* MgPdGa2 (Amm2): ML-r2SCAN+rVV10 predicted band gap 0.0 eV
* GaSb–InP$_{1-x}$Sb$_x$ (x = 0.3125) heterointerface, strained to InP (110): ML-HSE06 + spin-orbit coupling (remark: this method failed a lab check) electron barrier from the first layer into the second -0.4 eV
* YSc$_3$O$_6$ (Ia$\bar{3}$), Ni on the Y site: ML-DD-RSH-CAM (remark: further charges may be stable) transition level above valence band (0/-1) 1.8 eV
* Al$_x$Ga$_{1-x}$As (x = 0.5)–In$_x$Al$_{1-x}$P (x = 0.25) heterointerface, strained to GaAs (001): ML-HSE06 + spin-orbit coupling (remark: this method failed a lab check) electron barrier from the first layer into the second -0.5 eV
* Ca$_5$MoO$_8$ (Pnnm): ML-r²SCAN shear modulus 55 GPa
* Y3Al15Co5Cu3 (R3m): ML-r²SCAN plasma frequency 2.4 eV
* CuZn$_3$O$_3$ (Pmm2): ML-HSE06 predicted band gap 0.0 eV
* H$_{44}$Si$_{29}$N$_{16}$C$_{11}$ glass (1.964 g/cm3): ML-r²SCAN (remark: a learned potential made the glass) static dielectric constant 5.6
* WCoSi(011) slab (Fdd2): an ML model of the study of adsorption in HSE06 (starting from r2SCAN's structures) adsorption energy of H by HSE06 -0.9 eV
* Y-terminated YB$_2$(11$\bar{2}$1) with a RuAl(110) overlayer: ML-r2SCAN+rVV10 (remark: this method failed a lab check) work of separation 2.9 J/m²
* CaCr$_2$O(PO$_4$)$_2$ (Pnma): ML-r2SCAN+U (remark: without LO-TO splitting) highest zone-center phonon 1214 cm-1
* crystalline SbN gate electrode on ZrO$_2$, with 7 O/nm² at the interface: ML-r²SCAN (remark: a learned potential made the glass) unrelaxed work of separation 2.9 J/m²
* amorphous Al55Ti45 oxide: ML-r2SCAN+rVV10 (remark: a learned potential made the glass) density 3.6 g/cm³
* Pt(110) contact to MoS$_2$ monolayer: ML-r2SCAN+rVV10 with HSE06 band edges (remark: this method failed a lab check) electron barrier 0.9 eV
* Ni$_2$VTeSe$_2$ (P2$_1$/m): ML-r2SCAN+rVV10 bulk modulus 35 GPa
* stannite Cu$_2$HgSnS$_4$, La on the Hg site: ML-r2SCAN with HSE06 band edges (remark: further charges may be stable) transition level above valence band (+1/0) 0.7 eV